Output of a DFT surrogate (not first-principles results):

Formula; Symmetry; Functional; Work function [eV]
Ca2Y2Pt3 (01-12) surface; R-3m; ML-r²SCAN; 2.81